Formula  Symmetry  Functional  ρλ along the most favorable axis [×10⁻¹⁶ Ω m²]
monoclinic La6Ru2Te3S  P2  ML-r²SCAN  39.3
tetragonal AcTiRu3Au3  P4/mmm  ML-r²SCAN  13.0
orthorhombic Pd2CuGe6  Amm2  ML-r²SCAN  14.5
orthorhombic HfMgW  Imma  ML-r²SCAN  11.2
trigonal Ti2Ni3CuAl2  P3m1  ML-r²SCAN  15.9
Th2Ga2Ag3Au4  Cmc21  ML-r²SCAN  16.5
orthorhombic Sc3Rh3Al8  Immm  ML-r²SCAN  14.8
tetragonal Mg3AgGa12  P4/mmm  ML-r²SCAN  8.2
orthorhombic Mg4Rh2PdCu  Pbcm  ML-r²SCAN  14.2
triclinic NbNi6Au  P-1  ML-r²SCAN  13.0
monoclinic MnCoSi2  P2_1  ML-r²SCAN  42.9
hexagonal La6PdAu2  P-62m  ML-r²SCAN  18.8
orthorhombic HfPd6Zn5  Cmmm  ML-r²SCAN  9.5
Y5MgZn6  Immm  ML-r²SCAN  17.1
LaAg7Mg5  Imm2  ML-r²SCAN  14.3
hexagonal Ni3GaGe2  P6/mmm  ML-r²SCAN  6.78
Ru2RhZn9  C2/m  ML-r²SCAN  13.2
Sc14PdSe6  I4/mmm  ML-r²SCAN+rVV10  20.3
monoclinic TiTeSe  P2/m  ML-r²SCAN+rVV10  33.5
orthorhombic Nb4CuAuBe2  Amm2  ML-r²SCAN  10.2
Cr3Rh3S8  P-1  ML-r²SCAN  41.4
tetragonal Rh2Pd4Ga3Al  P-4m2  ML-r²SCAN  11.8
tetragonal Rh2CuMgB  P4/mmm  ML-r²SCAN  46.5
rhombohedral Ba2Pd6IrP  R-3m  ML-r²SCAN  28.9